{"compound": "SrRh2Ga2", "space_group": "I4/mmm", "method": "ML-DFT (r2SCAN)", "worst-axis resistivity scaling figure of merit ρ0 × λ [×10⁻¹⁶ Ω m²]": 44.5}
{"compound": "Co3F12Fe", "space_group": "P3m1", "method": "ML-r2SCAN+U shifted to the HSE06 gap", "direct absorption onset at α = 10 μm⁻¹ [eV]": 4.11}
{"compound": "F3FeLi", "space_group": "Cmcm", "method": "ML-r2SCAN+U", "θD (from mean phonon frequency) [K]": 537}
{"compound": "C4Cr2Sc2Si2Zr3", "space_group": "Pc", "method": "ML-DFT (r2SCAN)", "hydrostatic bulk modulus [GPa]": 153}
{"compound": "C6H6NNaO3S", "space_group": "P2_1/c", "method": "ML-r2SCAN+rVV10 shifted to the HSE06 gap", "long-wavelength refractive-index anisotropy": 0.237}
{"compound": "Ir(001) on Ta2C(01−12) (anti-CdI2 structure)", "method": "ML-r2SCAN+rVV10", "interfacial spacing d [angstrom]": 1.80}
{"compound": "Bi2Ca9Hf4S13Te", "space_group": "P-1", "method": "ML-r2SCAN+rVV10 and r2SCAN", "m*_pol (electron) [m_0]": 0.49}
{"compound": "BiILaO6", "space_group": "P312", "method": "ML-r2SCAN+U and HSE06", "maximum longitudinal piezoelectric modulus e [C/m2]": 0.98}